# Machine-learning estimates for known or invented materials (not first-principles results)

Be(0001) on a SiO2(0001) (quartz structure) substrate; ML-r2SCAN+rVV10 with HSE06 band edges; Schottky barrier to the conduction band: 3.4 eV
Y2Ta3Sb3O18 (Pc), (11-1) surface, from the bulk band edges; ML-hybrid DFT (HSE06); ionization potential: 8.4 eV
Ba0.5Pb0.5TiO3/La0.5Bi0.5ScO3 on NdGaO3(001); an ML model of a dielectric-dependent hybrid + spin-orbit coupling (remark: this method failed a lab check); CBM of La0.5Bi0.5ScO3 relative to Ba0.5Pb0.5TiO3: 1.3 eV
Fe3MnRu12Zr16 (P2/c); ML-DFT (r2SCAN); incompressibility: 174 GPa
AlHgRbSe3(201) surface (P21/c), from the bulk band edges; ML-hybrid DFT (HSE06); ionization potential: 5.7 eV
melt-quenched amorphous Fe0.38Co0.31B0.31; ML-DFT (r2SCAN) (remark: a learned potential made the glass; the modulus is about 15% above a fully relaxed glass's); Young's modulus: 206 GPa
interface of In0.125Al0.875As0.4375P0.5625 with Al0.25Ga0.75As0.5Sb0.5 on a (001) In0.125Al0.875As substrate; ML-HSE06 + spin-orbit coupling (remark: this method failed a lab check); CBM of Al0.25Ga0.75As0.5Sb0.5 relative to In0.125Al0.875As0.4375P0.5625: 0.4 eV
cubic AlSb(111)B covered by hexagonal La(0001), lattice match 3; ML-r2SCAN+rVV10 with HSE06 band edges (remark: this method failed a lab check); Schottky barrier to the conduction band: 0.8 eV
InP5Ru3Si4 (P1); ML-r2SCAN, quasi-harmonic to first order; αV/3 at 300 K (r2SCAN): 6 10⁻⁶/K
crystalline Ti3TaN4/a-HfSiO4 interface; ML-DFT (r2SCAN) (remark: a learned potential made the glass); unrelaxed Wad: 1.1 J m⁻²
amorphous Hf53Ta35La12 oxide; ML-r2SCAN+rVV10 (remark: a learned potential made the glass); energy of formation from the elements: -3.5 eV/atom
AgRb3Si4 (Pmmn), interchange of one Rb atom and one Si atom, charge: 0; ML-DFT (r2SCAN); antisite pair formation energy (nearby sites): 2.9 eV
Br4Cs2F2W (C2/m); ML-hybrid DFT (HSE06); predicted bandgap energy: 1.9 eV
Ga2Ru3Sb5 (I-43m); ML-r2SCAN+rVV10; incompressibility: 135 GPa
HfIn2Ti3(100) surface (P4/mmm); ML-DFT (r2SCAN); surface energy: 1.7 J m⁻²
Ag2F8Ta (R3); ML-r2SCAN+rVV10; Drude plasma energy ħΩ_p: 0.8 eV
glassy silicon aluminum scandium oxynitride (Al/(Si+Al+Sc) = 0.36, Sc/(Si+Al+Sc) = 0.16, N/(N+O) = 0.05); an ML model of a learned potential; specific mass: 2.7 g/cc
AlBiO16Sn6 (P2); ML-r2SCAN+U; shear elastic modulus: 93 GPa
BiGaIr2S6 (P21/m), Si on Ga's site; ML-r2SCAN with HSE06 band edges (remark: further charges may be stable); acceptor ionization energy (-/0): 1.6 eV
Ag2GeSe4Zn (I-4), selenium vacancy; ML-r2SCAN with HSE06 band edges (remark: further charges may be stable); trap level Et − Ev (0/+): 0.4 eV
a-SiO2/a-HfO2 interface with Sc–Ce oxide interlayer (cation ratio 75:25); ML-DFT (r2SCAN) (remark: a learned potential made the glass; this method failed a lab check; the HfO2 is largely crystalline); ΔVth: -0.30 V
film of tetragonal SrHCl(001) on monoclinic Cu2GeSe3(010); ML-r2SCAN+rVV10 with HSE06 band edges; VBM of SrHCl relative to Cu2GeSe3: -1.7 eV
copper aluminate (Fd-3m), copper-on-aluminum antisite defect; ML-DD-RSH-CAM (remark: further charges may be stable); acceptor ionization energy (-/0): 2.4 eV
tetragonal InGaSb2(100) [zincblende (110)] covered by tetragonal TiAl3(101); ML-r2SCAN+rVV10 with HSE06 band edges (remark: this method failed a lab check); Schottky barrier to the conduction band: -0.1 eV
glassy Hf0.56La0.21Al0.12Si0.11O1.84; ML-DFT (r2SCAN) (remark: a learned potential made the glass); total dielectric constant (electronic + ionic): 17
interface of InGaAs (In content 12.5%) with Al0.3125Ga0.6875As0.8125P0.1875 on a (001) GaAs substrate; ML-HSE06 + spin-orbit coupling (remark: this method failed a lab check); VBM of In0.125Ga0.875As relative to Al0.3125Ga0.6875As0.8125P0.1875: 0.3 eV
tetragonal CdSiAs2(101) covered by hexagonal AuSn(0001); ML-r2SCAN+rVV10 with HSE06 band edges (remark: this method failed a lab check); Schottky barrier to the conduction band: 0.9 eV
glassy As0.42Se0.34Ge0.24; ML-r2SCAN+rVV10 (remark: a learned potential made the glass); energy of formation from the elements: 0.0 eV/atom
Bi2(SeO4)3 (P21/c); ML-DFT (r2SCAN); effective hole mass: 5 m₀
Al2As4Sr3 (C2/c), silicon-for-aluminum substitution; ML-DD-RSH-CAM (remark: further charges may be stable); trap level Et − Ev (0/+): 1.6 eV
monolayer α-In2Se3 (octahedral In down) on NiSi2(111); ML-r2SCAN+rVV10; work per unit area to rigidly separate the interface: 0.8 J m⁻²
CoO6SScSr (F-43m); ML-DFT (PBEsol); shear elastic modulus: 86 GPa